Machine-learning estimates for possibly hypothetical materials.

With ML-r²SCAN, we obtain for Ag4Na2TeS2 (#1) (remark: without LO-TO splitting) a highest zone-center phonon of 274 cm⁻¹. Calculations on CaHf7S12 (P-1) with ML-r²SCAN yield a formation energy of -1.84 eV per atom. Calculations on SnTcCu2CoO7 (#8) with ML-r2SCAN+U yield an electron effective mass of 2.9 electron masses. Calculations on the junction between K0.5Ag0.5NbO3 and SrZr0.75Ge0.25O3, strained to SrZrO3 (001) with an ML model of a dielectric-dependent hybrid + spin-orbit coupling (remark: this method failed a lab check) yield an electron barrier from the first layer into the second of 2.60 eV. With ML-r²SCAN, we obtain for AlGa8In2 (#123) a plasma frequency of 8.22 eV. With ML-r²SCAN, we obtain for Tc3Cu on amorphous HfSiO4 (remark: a learned potential made the glass; this method failed a lab check) an effective work function of 4.30 eV. With ML-r2SCAN+rVV10, we obtain for the trigonal silica (10-10)/tetragonal zinc germanium arsenide (110) interface (remark: this method failed a lab check) a work of separation of 1.74 J/m². Calculations on In0.4375Ga0.5625As/AlAs0.625Sb0.375 on In0.875Al0.125P(001) with ML-HSE06 + spin-orbit coupling (remark: this method failed a lab check) yield a hole barrier from the first layer into the second of 0.09 eV.